crystal, symmetry, method, electron effective mass along c [mₑ]
Ba3AsSe4N5, "P4/mbm, #127", ML-r²SCAN+rVV10, 0.72